Values estimated by a neural network for known or invented materials:

1. LaY₄Ag [P4/mmm]: ML-r²SCAN, quasi-harmonic to first order mean linear thermal expansion at 300 K by r2SCAN 11.0 10⁻⁶/K
2. Cd₃C₆F₅ [P6̄m2]: ML-r2SCAN bulk modulus 103 GPa